{"compound": "K2LiNbO4", "space_group": "I-4, #82", "method": "ML-r²SCAN shifted to the HSE06 gap", "direct-transition absorption coefficient α(589 nm) [per μm]": 0}